Calculated results with some random noise added

- molybdenite (molybdenum disulfide) (P6_3/mmc, No. 194), defect pair of substitutional P on the S site and substitutional Se on the S site (P(S)–Se(S)): approximate HSE06 hybrid DFT (remark: P_S–Se_S(-1) has its parts in two layers) binding energy (positive if they attract) (P_S(-1) + Se_S(0) → P_S–Se_S(-1)) -0.36 eV
- monoclinic HfO2 (P21/c), interstitial O next to interstitial O: approximate HSE06 hybrid DFT binding energy (positive if they attract) (Fermi level at the host's own trapped hole's level) -1.34 eV
- W (tungsten) (Im-3m, No. 229), Mo–vacancy pair moving on the W sublattice, bcc: approximate r2SCAN meta-GGA migration barrier (in all three dimensions) 1.31 eV
- α-Al2O3 (R-3c), Zr on Al's site next to interstitial H: approximate HSE06 hybrid DFT binding energy (positive if they attract) (between neutral defects) 2.87 eV
- monoclinic ZrO2 (P21/c), Nb on Zr's site next to interstitial O: approximate HSE06 hybrid DFT (remark: Nb_Zr–O_i(-3) is lower with its parts further apart; the host may rearrange around Nb_Zr–O_i(-3)) binding energy (positive if they attract) (Fermi level at the conduction band's bottom) -0.77 eV
- hafnon (hafnium silicate), defect pair of substitutional Al on the Si site and substitutional P on the Si site (Al(Si)–P(Si)): approximate HSE06 hybrid DFT (remark: Al_Si–P_Si(-4) has rearranged away from the named sites; some electrons of Al_Si–P_Si(-4) may be the host's own; some electrons of P_Si(-3) may be the host's own) binding energy (positive if they attract) (Al_Si(-1) + P_Si(-3) → Al_Si–P_Si(-4)) -0.51 eV
- zinc-blende SiGe (F-43m), vacancy of Si next to interstitial H, an ordered alloy: approximate HSE06 hybrid DFT binding energy (positive if they attract) (v_Si(-1) + H_i(-1) → v_Si–H_i(-2)) 1.46 eV
- cubic calcium fluoride, defect pair of substitutional Y on the Ca site and the H interstitial (Y(Ca)–H(i)): approximate HSE06 hybrid DFT (remark: the host may rearrange around Y_Ca–H_i(-1)) binding energy (positive if they attract) (Y_Ca(0) + H_i(-1) → Y_Ca–H_i(-1)) 0.5 eV
- rhombohedral lanthanum aluminate, defect pair of substitutional F on the O site and substitutional Sr on the La site (F(O)–Sr(La)): approximate HSE06 hybrid DFT binding energy (positive if they attract) (between neutral defects) 5.93 eV
- B4 zinc oxide, defect pair of substitutional Ag on the Zn site and the Li interstitial (Ag(Zn)–Li(i)): approximate HSE06 hybrid DFT binding energy (positive if they attract) (Fermi level at the conduction band's bottom) 1.11 eV
- hexagonal lanthanum oxide (P-3m1, No. 164), defect pair of substitutional N on the O site and the H interstitial (N(O)–H(i)): approximate HSE06 hybrid DFT (remark: N_O–H_i(+5) may not be converged; the host may rearrange around N_O–H_i(+2)) transition level below conduction band (+5/+2) 3.59 eV
- GaP (F-43m), Ta migration by the interstitial mechanism, zinc-blende, charge 0, unpaired electrons: 1: approximate HSE06 hybrid DFT (remark: The search reached its limit of time before it had tried every likely hop, so a lower path is likelier than usual; If the spin changes on the way, to 3 unpaired electrons, the barrier in r2SCAN could be as low as 1.66 eV; If the spin changes on the way, to 3 unpaired electrons, the barrier in HSE06 could be as low as 1.70 eV) migration barrier (in all three dimensions) 1.49 eV
- GeO2 (germanium dioxide) (P3_121, No. 152), Pd hopping between interstitial positions, α-quartz, q = +2: approximate HSE06 hybrid DFT migration barrier (along [0 0 1]) 0.58 eV
- Si2N2O (disilicon dinitride oxide) (Cmc2_1, No. 36), defect pair of substitutional B on the Si site and substitutional C on the N site (B(Si)–C(N)): approximate HSE06 hybrid DFT (remark: B_Si–C_N can rearrange into a lower defect) binding energy (positive if they attract) (between neutral defects) 0.63 eV
- zincblende zinc sulfide, defect pair of substitutional Ag on the Zn site and a vacancy on the Zn sublattice (Ag(Zn)–V(Zn)): approximate HSE06 hybrid DFT (remark: Ag_Zn–v_Zn can rearrange into a lower defect) transition level below conduction band (-2/-3) 1.37 eV
- zincblende silicon carbide, defect pair of substitutional B on the Si site and a vacancy on the C sublattice (B(Si)–V(C)): approximate HSE06 hybrid DFT binding energy (positive if they attract) (B_Si(-1) + v_C(+2) → B_Si–v_C(+1)) 2.1 eV
- rocksalt magnesium oxide, defect pair of substitutional Al on the Mg site and substitutional Li on the Mg site (Al(Mg)–Li(Mg)): approximate HSE06 hybrid DFT binding energy (positive if they attract) (Al_Mg(+1) + Li_Mg(-1) → Al_Mg–Li_Mg(0)) 0.41 eV
- HfZrO4 (Pc), Al on Zr's site next to Ta on Hf's site, an ordered alloy: approximate HSE06 hybrid DFT (remark: the host may rearrange around Al_Zr–Ta_Hf(+2)) transition level above valence band (+2/+1) 0.13 eV
- rutile TiO2 (P42/mnm), Mg on Ti's site: approximate HSE06 hybrid DFT (remark: sensitive to the host's soft mode) transition level above valence band (0/-2) 0.51 eV
- 2H-tungsten disulfide, defect pair of substitutional N on the S site and a vacancy on the S sublattice (N(S)–V(S)): approximate HSE06 hybrid DFT transition level above valence band (+1/0) 0.17 eV
- wurtzite BeO (P63mc), vacancy of O next to a vacancy of O: approximate HSE06 hybrid DFT transition level above valence band (+1/0) 4.48 eV
- beta-Si3N4 (P63/m), C on N's site next to a vacancy of N: approximate HSE06 hybrid DFT binding energy (positive if they attract) (C_N(-1) + v_N(+1) → C_N–v_N(0)) 0.99 eV
- cubic Sc2O3 (Ia-3), Zr on Sc's site next to interstitial H: approximate HSE06 hybrid DFT transition level above valence band (+2/0) 3.3 eV
- zincblende indium phosphide, defect pair of substitutional Be on the In site and a vacancy on the In sublattice (Be(In)–V(In)): approximate HSE06 hybrid DFT (remark: Be_In–v_In(0) can rearrange into a lower defect; the host may rearrange around Be_In–v_In(0); Be_In–v_In can rearrange into a lower defect) transition level above valence band (0/-3) 0.93 eV
- diamond (carbon), Sn-vacancy complex (Sn(C)–V(C)): approximate HSE06 hybrid DFT binding energy (positive if they attract) (Sn_C(0) + v_C(+1) → Sn_C–v_C(+1)) 9.38 eV
- alpha-quartz silica, defect pair of substitutional Ge on the Si site and substitutional Ge on the Si site (Ge(Si)–Ge(Si)): approximate HSE06 hybrid DFT (remark: Ge_Si–Ge_Si(-2) has rearranged away from the named sites; some electrons of Ge_Si–Ge_Si(-2) may be the host's own; the host may rearrange around Ge_Si–Ge_Si(-2)) binding energy (positive if they attract) (Ge_Si(-1) + Ge_Si(-1) → Ge_Si–Ge_Si(-2)) 0.51 eV
- wurtzite aluminum nitride (P6_3mc, No. 186), defect pair of substitutional Mg on the Al site and substitutional Si on the Al site (Mg(Al)–Si(Al)): approximate HSE06 hybrid DFT binding energy (positive if they attract) (Mg_Al(0) + Si_Al(+1) → Mg_Al–Si_Al(+1)) 0.41 eV
- cubic yttrium oxide (Ia-3, No. 206), defect pair of substitutional Si on the Y site and a vacancy on the O sublattice (Si(Y)–V(O)): approximate HSE06 hybrid DFT transition level above valence band (+2/+1) 3.85 eV